crystal	space group	method	electron effective mass [m_e]
arsenic(V) oxide (As2O5)	Pnma, orthorhombic	ML-r2SCAN+rVV10, without spin-orbit coupling, over all directions	0.4
Nd2Se2S	R3, rhombohedral	ML-DFT-r2SCAN	0.8
NiLu2O5	Pbam, orthorhombic	ML-r2SCAN+U	1.6
Cu4GeP10	R3m, rhombohedral	ML-DFT-r2SCAN	0.22
BiCF5	Immm, orthorhombic	ML-r2SCAN+rVV10	0.9
CsAlH2	Cmcm	ML-DFT-r2SCAN	0.3
W2NCl9	P21/c	ML-r2SCAN+rVV10	6
Cd8Br3ClO4F4	P-421m	ML-DFT-r2SCAN	0.3
C3H4CuN3S	P2_1/c, monoclinic	ML-r2SCAN+rVV10	4
CuTlAl2Ca2F15	P-1, triclinic	ML-DFT-r2SCAN	10
SrCdBr4	I41/a	ML-r2SCAN+rVV10	0.4
LaSb3Se6	P2_1/m, monoclinic	ML-r2SCAN+rVV10	0.4